## Y3HoSc4S12 [P-1], antisite Y on the S sublattice
ML-DD-RSH-CAM results
remark: further charges may be stable; 4f levels left out
transition level above valence band (+1/0): 2.65 eV

## beta-SnB4O7, Cl at the O position
ML-r2SCAN with HSE06 band edges results
remark: further charges may be stable
transition level above valence band (+1/0): 4.34 eV